Approximate values from a learned model for materials that may not exist:

Q: What does ML-r2SCAN give for Y8ZnO4S3 (#156)?
A: The stiffness coefficient c13 is 65 GPa.

Task: estimate the ML-r²SCAN+U result for TlVP2O7 (#5).
Answer: stiffness coefficient c13 52 GPa

Task: estimate the ML-r2SCAN result for Zr2O(AsO4)2 (#147).
Answer: stiffness coefficient c13 23 GPa

Q: What does ML-r²SCAN+rVV10 give for C6H14AgClN2O4 (#11)?
A: The stiffness coefficient c13 is 14 GPa.

Task: estimate the ML-r2SCAN result for NNiZn (#63).
Answer: stiffness coefficient c13 101 GPa

Task: estimate the ML-r2SCAN result for Sm3Ca7 (#12).
Answer: stiffness coefficient c13 9 GPa

Task: estimate the ML-r2SCAN result for Ta4GeSiAu2 (#187).
Answer: stiffness coefficient c13 153 GPa

Task: estimate the ML-r²SCAN+rVV10 result for Ca(N3)2·2H2O (#14).
Answer: stiffness coefficient c13 27 GPa

Q: What does ML-r2SCAN give for Sc4IrAl3 (#47)?
A: The stiffness coefficient c13 is 78 GPa.

Task: estimate the ML-r²SCAN+U result for LaCuAlFeO6 (#7).
Answer: stiffness coefficient c13 125 GPa

Task: estimate the ML-r2SCAN result for YLaCr4Ga2 (P-6m2).
Answer: stiffness coefficient c13 36 GPa

Task: estimate the ML-r2SCAN result for YSc3Pd2 (#26).
Answer: stiffness coefficient c13 65 GPa

Task: estimate the ML-r2SCAN result for NaZrS2 (#194).
Answer: stiffness coefficient c13 31 GPa

Task: estimate the ML-r2SCAN result for YVSe3 (#11).
Answer: stiffness coefficient c13 39 GPa

Task: estimate the ML-r2SCAN result for CaZnS2 (Pna21).
Answer: stiffness coefficient c13 45 GPa

Q: What does ML-r²SCAN+rVV10 give for AgGaSnSe4 (#82)?
A: The stiffness coefficient c13 is 29 GPa.

Q: What does ML-r²SCAN+rVV10 give for Cd3SSe2 (#11)?
A: The stiffness coefficient c13 is 35 GPa.

Q: What does ML-r2SCAN give for sarrabusite (Pb5Cu(SeO3)4Cl4)?
A: The stiffness coefficient c13 is 26 GPa.

Task: estimate the ML-r²SCAN+rVV10 result for ordered Mg0.8Zn0.2S (#160).
Answer: stiffness coefficient c13 41 GPa

Task: estimate the ML-r²SCAN+rVV10 result for NiIn2Se4 (#1).
Answer: stiffness coefficient c13 24 GPa

Task: estimate the ML-r2SCAN result for BaPt2GaAl (#129).
Answer: stiffness coefficient c13 82 GPa

Q: What does ML-r²SCAN+U give for Ni9O10 (#2)?
A: The stiffness coefficient c13 is 123 GPa.

Task: estimate the ML-r²SCAN+U result for Ge3TaV2O9 (#3).
Answer: stiffness coefficient c13 45 GPa

Q: What does ML-r2SCAN give for Fe3Si2Ge4S18 (P-3)?
A: The stiffness coefficient c13 is 13 GPa.

Q: What does ML-r2SCAN give for CaZr2O2 (#139)?
A: The stiffness coefficient c13 is 64 GPa.

Q: What does ML-r²SCAN+rVV10 give for Ba6Zn3Fe8Ge (#12)?
A: The stiffness coefficient c13 is 21 GPa.

Task: estimate the ML-r2SCAN result for NbPdGa (#194).
Answer: stiffness coefficient c13 111 GPa

Task: estimate the ML-r2SCAN result for CaTiNi4P4 (#123).
Answer: stiffness coefficient c13 108 GPa

Q: What does ML-r2SCAN give for Ta2VAu2 (#139)?
A: The stiffness coefficient c13 is 160 GPa.

Q: What does ML-r2SCAN give for CaY4Ag5 (#123)?
A: The stiffness coefficient c13 is 48 GPa.

Q: What does ML-r2SCAN give for Y3NbO7 (#20)?
A: The stiffness coefficient c13 is 103 GPa.

Q: What does ML-r2SCAN give for CrNi6Au (#123)?
A: The stiffness coefficient c13 is 158 GPa.